Approximate values from a learned model for known or invented materials (not calculations):

We ran ML-r²SCAN + spin-orbit coupling on CsRb2NpO5 [Immm] and found that its valence spin splitting coefficient α is 0.0000 eV Å.
We ran ML-r²SCAN + spin-orbit coupling on Sr3Ca3Bi2As2 [P21, monoclinic] and found that its valence spin splitting coefficient α is 0.2429 eV Å.
We ran ML-r²SCAN + spin-orbit coupling on Li4Sc3BiTe2Se6 [P1] and found that its valence spin splitting coefficient α is 0.2706 eV Å.
We ran ML-r²SCAN + spin-orbit coupling on Ca4ScNbO8 [Cmmm, orthorhombic] and found that its valence spin splitting coefficient α is 0.0000 eV Å.
We ran ML-r²SCAN + spin-orbit coupling on Ge13H14O4 [P-1] and found that its valence spin splitting coefficient α is 0.0000 eV Å.
We ran ML-r²SCAN + spin-orbit coupling on K6OSe2 [P-3m1, trigonal] and found that its valence spin splitting coefficient α is 0.0000 eV Å.
We ran ML-r²SCAN + spin-orbit coupling on Rb3YSc2S6 [C2/m, monoclinic] and found that its valence spin splitting coefficient α is 0.0000 eV Å.
When Ag6MgBr8 [Fm-3m, cubic] is calculated with ML-r²SCAN + spin-orbit coupling, the valence spin splitting coefficient α is 0.0000 eV Å.
We ran ML-r²SCAN + spin-orbit coupling on K2CdCl2F2 [I4/mmm, tetragonal] and found that its valence spin splitting coefficient α is 0.0000 eV Å.
When C18H10CuN4O4 [P-1, triclinic] is calculated with ML-r²SCAN + spin-orbit coupling, the valence spin splitting coefficient α is 0.0000 eV Å.
When Cs3CdVSe5 [C2/m, monoclinic] is calculated with ML-r²SCAN + spin-orbit coupling, the valence spin splitting coefficient α is 0.0000 eV Å.
When Cd3Si2HgGe2As8 [P1] is calculated with ML-r²SCAN + spin-orbit coupling, the valence spin splitting coefficient α is 0.3239 eV Å.